Estimated by a model fitted to DFT

| crystal | functional | work of separation [J/m²] |
|---|---|---|
| Ag₂O₃(010) on a MnTiO₃(011̄2) substrate | ML-predicted r2SCAN+rVV10 | 2.03 |